Estimated by a model fitted to DFT

formula	functional	remark	work of separation [J/m²]
Pt(111) (Fm-3m) deposited on MgV2O6(001) (C2/m)	ML-estimated r2SCAN+rVV10	this method failed a lab check: work of separation	0.98
Fm-3m KF(100) on Fd-3m C(110)	ML-estimated r2SCAN+rVV10	-	0.31
Zr(0001) bonded to Al2O3(0001) (corundum type)	ML-estimated r2SCAN+rVV10	this method failed a lab check: a work of adhesion's change between two substrates	1.95
Pnma Co2Si(100) on C2/m Hf2Te(100)	ML-estimated r2SCAN+rVV10	-	3.26